A fitted model's guesses for real and hypothetical materials (not first-principles results)

With ML-r²SCAN+rVV10, we obtain for a-C₄₈N₃₁H₂₁ (1.798 g/cc) (remark: a learned potential made the glass) an E-modulus of 82 GPa.

With ML-r²SCAN+rVV10, we obtain for the (110) surface of Ag2HgSiSe3Te (Pmn21) a surface energy γ of 0.29 J/m^2.